Estimates for ideal, clean interfaces

{"formula": "Hf(0001)/MnP-type PtSi(011) stack", "xc": "ML-r2SCAN+rVV10", "remark": "this method has passed no lab check, and failed one on pairs that react", "work of separation [J/m²]": 3.8}
{"formula": "tetragonal PrOCl(001) covered by orthorhombic FeAl3Si2(001)", "xc": "ML-r2SCAN+rVV10", "remark": "this method failed a lab check: work of separation", "work of separation [J/m²]": 0.6}
{"formula": "hexagonal AlB2(0001) covered by MAX-phase Ti2AlN(0001)", "xc": "ML-r2SCAN+rVV10", "work of separation [J/m²]": 7.1}
{"formula": "tetragonal InGaP2(100) [zincblende (110)] covered by C49 ZrSi2(010)", "xc": "ML-r2SCAN+rVV10", "remark": "this method failed a lab check: work of separation", "work of separation [J/m²]": 2}
{"formula": "NiAl(110)/CuAl2-type Ta2Si(101) stack", "xc": "ML-r2SCAN+rVV10", "remark": "this method has passed no lab check, and failed one on pairs that react", "work of separation [J/m²]": 3.6}
{"formula": "TiSi2(021) [Cmcm] covered by cubic MgPd(110)", "xc": "ML-r2SCAN+rVV10", "work of separation [J/m²]": 2.4}
{"formula": "orthorhombic Bi2O2S(110) covered by fcc Au(111)", "xc": "ML-r2SCAN+rVV10", "remark": "this method failed a lab check: work of separation", "work of separation [J/m²]": 0.7}
{"formula": "Cmcm Ta3N5(001) on R-3m NaTmS2(0001)", "xc": "ML-r2SCAN+rVV10", "work of separation [J/m²]": 1.1}